# ML estimates for materials that may not exist (not first-principles results)

formula; symmetry; system; method; remark; result
Pt3Ba on amorphous HfO2 with 7 O/nm² between them; -; -; ML-r²SCAN; "a learned potential made the glass; this method failed a lab check"; effective work function (EWF) 4.8 eV
Mo15Ge16WO48; P312; -; ML-r²SCAN; -; heat of formation -1.7 eV per atom
C10H12N2O10Zn2; P21/c; -; ML-r2SCAN+rVV10; -; electron band mass 9 m_e
GaAs/InAs1−xSbx (x = 0.125) heterostructure (substrate: ZnSe(001)); -; -; ML-HSE06 with spin–orbit coupling; this method failed a lab check; valence band offset ΔEv (positive if lower in the second layer) -0.6 eV
crystalline Pt3AlN4/HfO2 stack, with 4.5 O/nm² at the interface; -; -; ML-r²SCAN; a learned potential made the glass; unrelaxed W_sep 3.6 J m-2
CsAg3Te2 (cesium silver telluride); C2/m; (100) surface plane; ML-r²SCAN; -; ionization energy 3.7 eV
intermetallic Cr2Al9Pd; C222; -; ML-r²SCAN; -; heat of formation -0.2 eV per atom
Li5UO5 (lithium uranium oxide); P-3m1; -; ML-r2SCAN+U; -; heat of formation -2.6 eV per atom